Surrogate-model predictions

the molybdenum(110) [Im-3m]/gadolinium tantalate (010) [P2/c] interface was studied in ML-estimated r2SCAN+rVV10 (remark: this method failed a lab check: work of separation), where its separation work equals 1.58 J m-2.
the NdMg2(111) [Fd-3m]/diyttrium carbide (0001) [R-3m] interface was studied in ML-estimated r2SCAN+rVV10, where its separation work equals 1.8 J m-2.
the ditantalum nitride (10-10) [P-31m]/copper niobium sulfide (110) [P-43m] interface was studied in ML-estimated r2SCAN+rVV10 (remark: this method failed a lab check: work of separation), where its separation work equals 1.83 J m-2.
the Nb6C5(11-1) [C2/m]/lutetium(0001) [P6_3/mmc] interface was studied in ML-estimated r2SCAN+rVV10, where its separation work equals 3.92 J m-2.
I4/mmm Y2BiO2(101) on Fm-3m LaH2(111) was studied in ML-estimated r2SCAN+rVV10, where its separation work equals 1.65 J m-2.
Within ML-estimated r2SCAN+rVV10, the tantalum monoboride (001) [Cmcm]/silver subfluoride (10-10) [P-3m1] interface is found to have a separation work of 3.08 J m-2.
Within ML-estimated r2SCAN+rVV10, the Rb2HgO2(101) [I4/mmm]/InGaAs2(100) [P-4m2] [zincblende (110)] interface is found to have a separation work of 0.27 J m-2.
the Ti3InN(111) [Pm-3m]/Ba3As2O8(0001) [R-3m] interface was studied in ML-estimated r2SCAN+rVV10 (remark: this method failed a lab check: work of separation), where its separation work equals 1.04 J m-2.